Estimates, from a fitted model

Columns: ML-estimated polycrystalline Poisson's ratio; ML-estimated bulk modulus [gigapascals]
Zn2SiAg2O5 | 0.39, 101
Ti0.9Zr0.1N0.93 | 0.23, 291
Mo5AlB2 | 0.27, 263
BeInCuTe3 | 0.29, 50.0
Al3Pt4.25Pd0.75 | 0.35, 213
Hf3Si | 0.26, 135
Ti2AlC0.69N0.31 | 0.19, 150
Fe0.04V0.96 | 0.38, 170
Ba3Ir(NdO)3 | 0.31, 44.9
Ca8Mn2FeN8 | 0.27, 91
CuSn2 | 0.31, 72
CeAlNi4 | 0.31, 141
Na3PO4 (sodium orthophosphate) | 0.28, 55
Rb3Eu2Cd4As5 | 0.25, 32.5
CsTi2As3O12 | 0.24, 62
SiCoPd | 0.33, 196
Fe0.25Mn0.821Ag0.02Zn0.009Te | 0.32, 36.2
YbIn4Pd3 | 0.33, 103
TiAl4Si4 | 0.23, 100
YCsBr4 | 0.29, 12.9
Hf2Zr3C2N3 | 0.21, 246
K5Al2H11 | 0.22, 22.1
Eu2Ge2O7 | 0.31, 123
CrNiGe | 0.33, 141